Estimated by a model fitted to DFT

Within ML-estimated r2SCAN, the Ti interstitial [+3] in HfO2 (polar orthorhombic) is found to have a migration barrier of 2.85 eV. Within ML-HSE06, W on the Si site paired with a Si vacancy [+2] in Si (space group Fd-3m) (diamond-cubic) is found to have a migration barrier of 1.98 eV. The -2 state of Ge(i) in Y2O3 (space group Ia-3) (bixbyite) was studied in ML-predicted HSE06, where its activation energy for migration equals 1.36 eV. Te_O + V_O complex, q = 0 in SiO2 (space group P3221) (α-quartz) was studied in ML-predicted r2SCAN, where its migration barrier equals 4.73 eV.